Compound; Space group; System; Functional; Remark; Result
interface of InxGa1−xAs (x = 0.625) with GaP grown on GaAs(001); -; -; ML-HSE06 + spin-orbit coupling; this method failed a lab check; valence band discontinuity ΔE_v (positive if higher in In0.625Ga0.375As) 0.51 eV
Sr3YBa4O8; I4/mmm; -; ML-r2SCAN; -; modulus of rigidity 51 GPa
orthorhombic Ga2HfIn2O10Zr; Pmmn; -; ML-r2SCAN, quasi-harmonic to first order; -; α_V/3 at 300 K (r2SCAN) 5.2 ppm/°C
TaC(100)/monolayer arsenene; -; -; ML-r2SCAN+rVV10; -; unrelaxed work of separation W_sep 0.93 J m⁻²
monoclinic CrMo32W3; C2/m; -; ML-r2SCAN; -; bare plasma frequency ω_pl 6.37 eV
tetragonal F2Sr2Te; I4/mmm; Sb_Te, in the growth that favours it most; ML-r2SCAN with HSE06 band edges; further charges may be stable; E_form (E_F at midgap) 0.45 eV
F-43m BeSe(100) on Pnma MoGe2(001); -; -; ML-r2SCAN+rVV10; this method failed a lab check; work of separation 1.57 J m⁻²
cubic HfMg6S8; Fm-3m; temperature: 300; ML-r2SCAN; -; average LTC at 300 K excluding isotope scattering, from r2SCAN Boltzmann transport calculations 3.6 W/m-K
amorphous germanium lead aluminum oxide (Ge0.51Pb0.32Al0.17O1.595); -; -; ML-r2SCAN with HSE06's shift; "a learned potential made the glass; this method failed a lab check"; predicted Tauc gap 4.08 eV
triclinic Se2TeZn3 (001); P1; from the bulk band edges; ML-HSE06; -; IP 5.86 eV
cubic Ir; Fm-3m; isolated Sn solute atom; ML-r2SCAN; -; enthalpy of solution from the pure element 0.57 eV
NaCl(110) [Fm-3m] on LiZn(110) [Fd-3m], fit 3; -; -; ML-r2SCAN+rVV10; this method failed a lab check; work of separation 0.64 J m⁻²